Estimates for ideal, clean interfaces

With ML-estimated r2SCAN+rVV10, we obtain for rhodium(111) on top of fluorite-structured strontium fluoride (110) (remark: this method failed a lab check: a work of adhesion's change between two substrates) a W_sep of 0.56 J/m^2.
With ML-estimated r2SCAN+rVV10, we obtain for P-6m2 TaN(10-10) on F-43m AlSb(111)B (remark: this method failed a lab check: work of separation) a W_sep of 0.86 J/m^2.
With ML-estimated r2SCAN+rVV10, we obtain for Pm3̄m SrMg(111) on a Pm3̄m ruthenium aluminide (110) substrate a W_sep of 2.4 J/m^2.
Calculations on Pnma Ni2Si(101) on P6/mmm YGa2(0001) with ML-estimated r2SCAN+rVV10 yield a W_sep of 3.24 J/m^2.
With ML-estimated r2SCAN+rVV10, we obtain for P4/mbm Nb₃B₂(100) on a Fm3̄m neodymium antimonide (100) substrate a W_sep of 2.3 J/m^2.
Calculations on Pm-3m LaSn3(111) on P63/mmc YSF(0001) with ML-estimated r2SCAN+rVV10 (remark: this method failed a lab check: work of separation) yield a W_sep of 0.7 J/m^2.
With ML-estimated r2SCAN+rVV10, we obtain for I4₁/amd yttrium phosphate (100) on a Pmmm potassium aurate (001) substrate a W_sep of 0.32 J/m^2.
Calculations on I4₁/a BaAu₂O₄(110) on a C2/m HgCdO₂(111̄) substrate with ML-estimated r2SCAN+rVV10 yield a W_sep of 0.76 J/m^2.
Calculations on Fd3̄m LaPt₂(110) on a P6̄m2 tungsten carbide (112̄0) substrate with ML-estimated r2SCAN+rVV10 yield a W_sep of 3.54 J/m^2.
Calculations on Pm-3m YPd3(110) on Fd-3m ZnGa2O4(110) with ML-estimated r2SCAN+rVV10 (remark: this method failed a lab check: work of separation) yield a W_sep of 2.32 J/m^2.
With ML-estimated r2SCAN+rVV10, we obtain for Pm3̄n Mo₃Ga(111) on a P6₃/mmc Ta₂GaC(0001) substrate a W_sep of 4.85 J/m^2.
With ML-estimated r2SCAN+rVV10, we obtain for P6/mmm SrAg₅(0001) on a P6₃/mmc AlTi₄N₃(0001) substrate a W_sep of 3.07 J/m^2.